ML-DFT-r2SCAN predicts that SrNiZn (Pnma) has a R(550 nm) of 58 %.
ML-DFT-r2SCAN predicts that Au8In intermetallic (I4/mmm, No. 139) has a R(550 nm) of 65 %.
ML-DFT-r2SCAN predicts that CeFeGe2 (P-1) has a R(550 nm) of 47 %.
ML-DFT-r2SCAN gives Ca2MgZn4Al3 (F222) a R(550 nm) of 59 %.
ML-DFT-r2SCAN predicts that Zr2PdNi intermetallic (P4/mmm, No. 123) has a R(550 nm) of 49 %.
ML-r²SCAN+U predicts that the strontium chromium cobalt oxide Sr5Cr12CoO28 (R-3m, No. 166) has a R(550 nm) of 14 %.
ML-DFT-r2SCAN gives the strontium indium nitride Sr4In2N (I41/amd, No. 141) a R(550 nm) of 47 %.
ML-DFT-r2SCAN gives AlTi4Ru intermetallic (C2/m, No. 12) a R(550 nm) of 56 %.
ML-DFT-r2SCAN gives LaMg2CrNi12 intermetallic (P3121, No. 152) a R(550 nm) of 62 %.
ML-DFT-r2SCAN gives CaIrZnBi2 intermetallic (P-6m2, No. 187) a R(550 nm) of 47 %.
ML-DFT-r2SCAN gives MnNi6Ir2 (P-1) a R(550 nm) of 66 %.
ML-DFT-r2SCAN predicts that the zirconium titanium indium boride ZrTi2InB (P4/mmm, No. 123) has a R(550 nm) of 52 %.